# Surrogate-model predictions

We ran ML-DFT-r2SCAN on Mg2CrInGa2Pt2 (I4mm) and found that its Drude plasma energy ħΩ_p is 4.47 eV.

When Mg4Pd2Ga5 (P2/m) is calculated with ML-DFT-r2SCAN, the Drude plasma energy ħΩ_p is 6.03 eV.

We ran ML-DFT-r2SCAN on Na3Ag2IrO6 (C2/m) and found that its Drude plasma energy ħΩ_p is 1.23 eV.

We ran ML-DFT-r2SCAN on ZrCuIn (P63/mmc) and found that its Drude plasma energy ħΩ_p is 4.12 eV.

We ran ML-r²SCAN+rVV10 on Sr12V2Ni6As3P12 (P3m1) and found that its Drude plasma energy ħΩ_p is 1.78 eV.

When Ti19Sn12Se41S3 (P1) is calculated with ML-DFT-r2SCAN, the Drude plasma energy ħΩ_p is 0.73 eV.

When Al2Cr4Ga3Ge3 (C2/m) is calculated with ML-DFT-r2SCAN, the Drude plasma energy ħΩ_p is 1.86 eV.

We ran ML-DFT-r2SCAN on YCoPtSn2 (I-4m2) and found that its Drude plasma energy ħΩ_p is 3.22 eV.

We ran ML-DFT-r2SCAN on Hf2Pt2Al (P42mc) and found that its Drude plasma energy ħΩ_p is 3.69 eV.

When Ca4Nb3O10 (I4/mmm) is calculated with ML-DFT-r2SCAN, the Drude plasma energy ħΩ_p is 3.54 eV.

We ran ML-DFT-r2SCAN on Hf5Sn2 (C2/m) and found that its Drude plasma energy ħΩ_p is 2.44 eV.

We ran ML-DFT-r2SCAN on Sc2MnRh (P4/mmm) and found that its Drude plasma energy ħΩ_p is 4.13 eV.

When Cr2Fe9Sn (P4/mmm) is calculated with ML-DFT-r2SCAN, the Drude plasma energy ħΩ_p is 3.30 eV.

When BaLa8AlPdRh4 (Fmmm) is calculated with ML-DFT-r2SCAN, the Drude plasma energy ħΩ_p is 2.37 eV.

When Ca6MgIr2 (Immm) is calculated with ML-DFT-r2SCAN, the Drude plasma energy ħΩ_p is 2.29 eV.

When Y3Zn8CuP3Ir4 (F-43m) is calculated with ML-DFT-r2SCAN, the Drude plasma energy ħΩ_p is 2.84 eV.

We ran ML-DFT-r2SCAN on Co8Sn2Bi (C2/m) and found that its Drude plasma energy ħΩ_p is 3.97 eV.

We ran ML-DFT-r2SCAN on Y4AuAsSe2 (P2/m) and found that its Drude plasma energy ħΩ_p is 2.84 eV.

We ran ML-DFT-r2SCAN on Y9Ir7Pt14Rh6 (R-3m) and found that its Drude plasma energy ħΩ_p is 2.63 eV.

We ran ML-DFT-r2SCAN on Sc2PtGe2 (C2/m) and found that its Drude plasma energy ħΩ_p is 2.75 eV.

When TaWMoCr (F-43m) is calculated with ML-DFT-r2SCAN, the Drude plasma energy ħΩ_p is 6.17 eV.

We ran ML-DFT-r2SCAN on Ni3Pt13 (P4/mmm) and found that its Drude plasma energy ħΩ_p is 5.83 eV.

We ran ML-DFT-r2SCAN on Ba2Ag4Zn3Pt (P-4m2) and found that its Drude plasma energy ħΩ_p is 4.10 eV.

We ran ML-DFT-r2SCAN on Sr2Zn3Al5 (Ibam) and found that its Drude plasma energy ħΩ_p is 4.74 eV.